Estimates from a network trained on simulations for real and hypothetical materials (not first-principles results).

Formula & Space group & Case & Functional & Result \\
\hline
CsZn2InTe4 & I-42m & - & ML-hybrid DFT (HSE06) & estimated band gap 1.8 eV \\
Mg2Mn3O8 & Pmn21 & (010) surface & ML-DFT (r2SCAN) & ionization energy 6.6 eV \\
non-crystalline Si$_{0.76}$La$_{0.16}$Ti$_{0.08}$O$_{x}$N$_{y}$ (N/(N+O) = 0.33) & - & - & an ML model of a learned potential & density 3.4 g/cm³ \\
MgZnV2O7 & P21/c & - & ML-DFT (r2SCAN) & hole mass 5 m_e \\